intermetallic HfOsGa5 (space group P4/mmm) / ML-DFT-r2SCAN / shear modulus G: 57 GPa
intermetallic Sr2Y8Mg (space group C2/m) / ML-DFT-r2SCAN / shear modulus G: 17.1 GPa
intermetallic LuPtAu (space group P-1) / ML-DFT (LDA) / shear modulus G: 42.8 GPa
PrMg8Ga2NiPb (space group P4/mmm) / ML-DFT-r2SCAN / shear modulus G: 37.1 GPa